# Predictions of a model fitted to DFT for materials that may not exist (not first-principles results)

Task: estimate the ML-r2SCAN result for K6Sc3Tl3Ge2F22 in #148 (evaluated at temperature T = 300 K).
Answer: isotopically pure lattice thermal conductivity 0.56 W/(m·K)

Q: What does ML-r2SCAN+rVV10 give for Na2Zn5As4 in #63?
A: The average LTC at room temperature excluding isotope scattering, from r2SCAN Boltzmann transport calculations is 1.36 W/(m·K).

Q: What does ML-r2SCAN+rVV10 give for AgMg2ScS4 in #65 (temperature: 300)?
A: The average LTC at room temperature excluding isotope scattering, from r2SCAN Boltzmann transport calculations is 2.30 W/(m·K).

Q: What does ML-r2SCAN give for CuZnSi2O6 in #15 (evaluated at temperature T = 300 K)?
A: The isotopically pure lattice thermal conductivity is 4.8 W/(m·K).